Surrogate-model predictions

Calculations on Mo3B2(201) grown on Ca2Ta2O7(110) with surrogate r2SCAN+rVV10 (remark: this method failed a lab check: work of separation) yield a work of separation of 1.1 J/m².

Calculations on Ni(100) grown on PtP2(110) with surrogate r2SCAN+rVV10 (remark: this method failed a lab check: work of separation) yield a work of separation of 3.8 J/m².